compound	symmetry	theory	remark	result
Al35P36H3	No. 156	ML-HSE06	-	predicted energy gap 2.38 eV
Tb2Pt3Sn5 intermetallic	No. 36	ML-r2SCAN+rVV10	4f levels left out	predicted energy gap 0.00 eV
Zn4LaRuO6	C2	ML-HSE06	-	predicted energy gap 1.38 eV
Ti5Se4 (110) (I4/m) contact on RuIn3 (101) (P42/mnm)	-	ML-r2SCAN+rVV10 with HSE06 band edges	this method failed a lab check	Schottky barrier height for electrons 0.33 eV